Machine-learning estimates, not calculations

{"formula": "Im-3m Li(110) on P63/mmc MoSe2(0001)", "xc": "estimated r²SCAN+rVV10", "remark": "this method failed a lab check: work of separation", "work of separation [J/m²]": 1.07}